Surrogate-model predictions

surrogate r2SCAN+rVV10 gives the Ti (10-10)/Tb (10-10) interface a work of separation of 3 J/m2.

surrogate r2SCAN+rVV10 gives the Li (110)/RuAl (111) interface a work of separation of 2.9 J/m2.